Estimated by a model fitted to DFT

| formula | functional | remark | W_sep [J m⁻²] |
|---|---|---|---|
| YNiSb(110)/LuVO4(100) stack | ML-predicted r²SCAN+rVV10 | - | 1.48 |
| SrPd5(0001)/Dy(0001) stack | ML-predicted r²SCAN+rVV10 | - | 4.17 |
| ScPd3(110)/Pd(110) stack | ML-predicted r²SCAN+rVV10 | - | 4.77 |
| Cd(0001)/In2O3(01−12) (corundum structure) | ML-predicted r²SCAN+rVV10 | this method failed a lab check: a work of adhesion's change between two substrates | 1.02 |
| P4/mbm Mo3B2(100) on R-3m Sb(0001) | ML-predicted r²SCAN+rVV10 | - | 2.5 |
| Pt(001)/ScPO4(100) (zircon type) | ML-predicted r²SCAN+rVV10 | this method failed a lab check: a work of adhesion's change between two substrates | 0.76 |
| Pt(111)/ZnCN2(110) stack | ML-predicted r²SCAN+rVV10 | this method failed a lab check: work of separation | 0.98 |
| LiPd(10-10)/BaPbO3(001) stack | ML-predicted r²SCAN+rVV10 | this method failed a lab check: work of separation | 2.42 |